The following values are all machine-learning estimates of the named functional's results, rather than calculations or measurements. Some random noise has been added.

This section concerns KBr(110) (rock salt structure) covered first with B impurities at 7.2e14 cm⁻² and then with Be(0001) (remark: not checked against measurements), whose relaxed adhesion energy (work per area to split the interface, minimized over which surface keeps the impurity) in estimated r2SCAN is about 0.2 J/m².
Our estimated r2SCAN estimate of the work of separation (relaxed separated slabs minus the joined interface, per unit area, with the impurity on its preferred side) for NiAl(110) in contact with Sc-ended ScB2(11-21) (aluminium diboride structure) across an interface containing 0.43 ML of Cl (remark: not checked against measurements) is 0.0 J/m2.
Applied to VN(001) (rock salt structure) coated with Sn(100), with 6.6 C atoms per square nanometre at the boundary (remark: not checked against measurements), estimated r2SCAN gives the impurity-modified work of separation as 0.75 J/m².
Our estimated r2SCAN estimate of the work of separation for a layer of Cu(001) on a substrate of Sr-ended cubic perovskite-type SrMoO3(001) with 10.2 atoms/nm² of N sandwiched between them (remark: not checked against measurements) is 0.02 J/m2.
Estimated r2SCAN predicts the interfacial work of separation (both surfaces relaxed, impurity retained by the one that binds it more strongly) for a layer of Re(0001) on a substrate of MnP-type PdSi(011) with B at an areal density of 3.2 nm^-2 sandwiched between them (remark: not checked against measurements) to be 3.1 J/m².
Note on the Pd(001)/corundum-type Al2O3(11-20) stack with Cl at 5.6 atoms per nm² between the layers (remark: not checked against measurements): relaxed film-substrate work of separation with estimated r2SCAN is 0.2 J/m².
The work of separation (relaxed, with the impurity staying on whichever surface gives the lower energy) for the Ag(111)-on-wolframite-type InTaO4(010) interface carrying 11.4 atoms of S per square nanometre (remark: not checked against measurements), according to estimated r2SCAN, is 0.04 J/m2.
Note that the estimated r2SCAN relaxed work of separation for the Mo(110)/rock salt-type ZrN(110) boundary decorated with a sheet density of 6.8e14 O atoms per cm² (remark: not checked against measurements) is about 1.1 J/m2.
